Estimates for ideal, clean interfaces

[ML-estimated r²SCAN+rVV10] Cmcm ScGe(001) on an I4/mmm WSi₂(001) substrate: work of separation = 2.41 J/m^2